1. Be3TeS2 in Cc, #9, native Te interstitial: ML-r2SCAN with HSE06 band edges (remark: further charges may be stable) transition level above valence band (+1/0) 0.9 eV
2. La3BeAlS7 in P6_3, #173, Zr-for-La substitution: ML-r2SCAN with HSE06 band edges (remark: further charges may be stable) transition level above valence band (+1/0) 2.2 eV
3. SrTiN2 in P4/nmm, #129, vacancy on the Ti sublattice: ML-HSE06 (remark: further charges may be stable) transition level above valence band (+1/0) 1.0 eV
4. B2S3 in R-3c, F on S's site: ML-DD-RSH-CAM (remark: further charges may be stable) transition level above valence band (+1/0) 1.9 eV
5. CuScO2 in R-3m, O vacancy: ML-DD-RSH-CAM (remark: further charges may be stable) transition level above valence band (+1/0) 1.7 eV
6. AgGaSeS in Cc, #9, Sr-for-Ag substitution: ML-r2SCAN+rVV10 with HSE06 band edges (remark: further charges may be stable) transition level above valence band (+1/0) 1.8 eV
7. Sm2MgS4 in Fd-3m, #227, Ag-for-Mg substitution: ML-HSE06 (remark: further charges may be stable; 4f levels left out) transition level above valence band (+1/0) 0.2 eV
8. B1 cadmium oxide, native Cd interstitial: ML-HSE06 (remark: further charges may be stable) transition level above valence band (+1/0) 0.9 eV
9. RbSb2 in C2/m, #12, C-for-Sb substitution: ML-HSE06 (remark: further charges may be stable) transition level above valence band (+1/0) 0.1 eV
10. lithium orthoantimonate in P2/c, #13, Se-for-Sb substitution: ML-HSE06 (remark: further charges may be stable) transition level above valence band (+1/0) 3.1 eV
11. silver aluminium selenide in P6_3/mmc, #194, Cl-for-Se substitution: ML-r2SCAN with HSE06 band edges (remark: further charges may be stable) transition level above valence band (+1/0) 1.7 eV
12. hafnia in Pbca, #61, Ti-for-Hf substitution: ML-HSE06 (remark: further charges may be stable) transition level above valence band (+1/0) 0.5 eV
13. Rb2Ag4S3 in C2/m, #12, F-for-S substitution: ML-DD-RSH-CAM (remark: further charges may be stable) transition level above valence band (+1/0) 1.3 eV
14. KCa2NpO6 in R3, #146, N-for-O substitution: ML-HSE06 (remark: further charges may be stable) transition level above valence band (+1/0) 1.3 eV
15. Ba2MgBiSb in Cmc2_1, #36, Pr-for-Ba substitution: ML-r2SCAN+rVV10 with HSE06 band edges (remark: further charges may be stable; 4f levels left out) transition level above valence band (+1/0) 1.1 eV
16. ZnBi2O4 in P2_1/c, #14, Al-for-Zn substitution: ML-HSE06 (remark: further charges may be stable) transition level above valence band (+1/0) 3.3 eV
17. calcium carbide in I4/mmm, #139, As-for-C substitution: ML-r2SCAN with HSE06 band edges (remark: further charges may be stable) transition level above valence band (+1/0) 2.3 eV
18. Cd4SeS3 in Pmn21, interstitial Se: ML-r2SCAN+rVV10 with HSE06 band edges (remark: further charges may be stable) transition level above valence band (+1/0) 0.6 eV
19. CuMg2AlSe4 in I-42m, #121, antisite Mg on the Cu sublattice: ML-r2SCAN with HSE06 band edges (remark: further charges may be stable) transition level above valence band (+1/0) 2.6 eV
20. cubic gadolinia, native O interstitial: ML-r2SCAN with HSE06 band edges (remark: further charges may be stable) transition level above valence band (+1/0) 0.7 eV
21. copper aluminum ditelluride in R-3m, #166, C-for-Te substitution: ML-HSE06 (remark: further charges may be stable) transition level above valence band (+1/0) 0.1 eV
22. Ge3ZrO8 in P2/m, O vacancy: ML-HSE06 (remark: further charges may be stable) transition level above valence band (+1/0) 3.0 eV
23. K6ZrNb2SnO12 in Pc, O vacancy: ML-HSE06 (remark: further charges may be stable) transition level above valence band (+1/0) 3.6 eV
24. cadmium metavanadate in C2/m, #12, interstitial H atom: ML-r2SCAN with HSE06 band edges (remark: further charges may be stable) transition level above valence band (+1/0) 2.4 eV
25. BiScTe3 in P21/m, interstitial Bi: ML-HSE06 (remark: further charges may be stable) transition level above valence band (+1/0) 1.0 eV
26. Na3V2AsH9N3O9 in P6_3, #173, vacancy on the H sublattice: ML-r2SCAN with HSE06 band edges (remark: further charges may be stable) transition level above valence band (+1/0) 1.5 eV
27. calcium thioaluminate in Pnma, #62, antisite Al on the S sublattice: ML-HSE06 (remark: further charges may be stable) transition level above valence band (+1/0) 2.7 eV
28. Ra2SrTeO6 in C2/m, #12, La-for-Ra substitution: ML-HSE06 (remark: further charges may be stable) transition level above valence band (+1/0) 4.2 eV
29. As3OsO4 in C2/c, #15, vacancy on the O sublattice: ML-DD-RSH-CAM (remark: further charges may be stable) transition level above valence band (+1/0) 0.9 eV
30. silicon diselenide in P2_1/c, #14, B-for-Si substitution: ML-DD-RSH-CAM (remark: further charges may be stable) transition level above valence band (+1/0) 0.8 eV
31. Gd3Cu3Sb4 in I-43d, Sb vacancy: ML-r2SCAN+rVV10 with HSE06 band edges (remark: further charges may be stable) transition level above valence band (+1/0) 0.5 eV
32. Ba2CrS4 in Pnma, #62, native Ba interstitial: ML-r2SCAN+rVV10 with HSE06 band edges (remark: further charges may be stable) transition level above valence band (+1/0) 1.6 eV